These calculated values have been blurred a little, so none is exact.

As for vacancy-mediated Ge diffusion on the Ta sublattice in bcc tantalum, the solute-vacancy binding energy (positive = attractive) with approximate DFT-r2SCAN comes out at about 0.49 eV.
Going by approximate DFT-r2SCAN, the trap level E_t − E_v (-1/-3) for a W atom occupying a Hf lattice site complexed with a N atom occupying an O lattice site in HZO (Pc, chemically ordered alloy) (remark: a level of N_O–W_Hf may be missing) should be about 4.5 eV.
The approximate DFT-HSE06 data give the maximum E_saddle among steps that move the dopant for vacancy-mediated F diffusion on the O sublattice in monoclinic zirconia (q=+1) as about 2.39 eV.
The approximate DFT-HSE06 result for the dopant energy at the interface relative to that in bulk In₀.₂₅Ga₀.₇₅As of Fe substituting for Ga or In at the In₀.₂₅Ga₀.₇₅As/GaAs(001) interface (1.56×10¹⁴ cm⁻²) is 0.01 eV.
For vacancy-mediated Au diffusion on the Mo sublattice in molybdenum, approximate DFT-r2SCAN gives the 3D migration barrier as 1.2 eV.
The segregation energy normalized by the number of defects obtained with approximate DFT-r2SCAN for the (110) twist grain boundary (Σ = 3) of Mo with O inserted interstitially in cavity 2 is about -1.52 eV.
The approximate DFT-HSE06 complex binding energy (Fermi level in the middle of the gap, positive if bound) for Al on Si's site next to B on C's site in 4H-SiC (P63mc) is about -0.5 eV.
Within the approximate DFT-r2SCAN approximation, the conduction band lineup (Si₀.₅Ge₀.₅ measured from Si) for the heterojunction formed by Si₀.₅Ge₀.₅ on (111)-oriented Si (remark: the alloy is an ordered stand-in) takes the value 0.14 eV.
The approximate DFT-HSE06 number for the barrier to migration in the [0 0 1] direction of Pd migration by the interstitial mechanism in GeO2 (P3121, α-quartz, charge 0) is about 0.32 eV.
For Si in place of Al, Ga or In at the interface of In0.5Al0.5P on In0.5Ga0.5P(001) (1.55×10¹⁴ per cm²), approximate DFT-r2SCAN gives the dopant energy at the interface relative to that in bulk In₀.₅Ga₀.₅P as about 0.01 eV.
The predicted dopant energy at the interface relative to that in bulk In₀.₂₅Ga₀.₇₅N for the In₀.₂₅Ga₀.₇₅N/GaN(0001) heterostructure with an interfacial N atom replaced by Sb (2.85×10¹⁴ cm⁻²), using approximate DFT-r2SCAN, is about -0.22 eV.
Entry for a Sm/AlN(0001) stack (remark: this method failed its lab check; 4f levels left out): approximate r²SCAN with HSE06 band edges n-type Schottky barrier = about 1.31 eV.
The approximate DFT-HSE06 prediction for the energy of partitioning from GaAs into In₀.₂₅Ga₀.₇₅As of the In₀.₂₅Ga₀.₇₅As/GaAs(001) heterostructure with an interfacial As atom replaced by S (1.56×10¹⁴ cm⁻²) is about -0.2 eV.
Within approximate r²SCAN+rVV10 with HSE06 band edges, the p-type Schottky barrier for the ScAl₃(100)/NaRhO₂(10-14) contact (remark: this method failed a lab check: a barrier's change between two metals on one substrate) comes to 2.3 eV.
Q: What is the approximate r²SCAN+rVV10 with HSE06 band edges conduction band lineup (Ba₃As₂O₈ measured from SiO₂) for R-3m Ba3As2O8(0001) on I-42d SiO2(101)? A: 5.30 eV.
Approximate DFT-r2SCAN E_seg at the most stable site for Cd solute in Mo at 500 K: -1.46 eV.
The ideal work of separation obtained with approximate r²SCAN+rVV10 for InGaSb₂(100) [zincblende (110)] with a TiTc(110) overlayer (remark: this method failed a lab check: work of separation) is 2.50 J/m².
With approximate DFT-HSE06, the trap depth E_c − E_t (+2/+1) for a Si interstitial complexed with Zn at a substitutional site in silicon (remark: Zn_Si–Si_i(+2) has rearranged away from the named sites; Zn_Si–Si_i(+1) has rearranged away from the named sites) is about 1.15 eV.
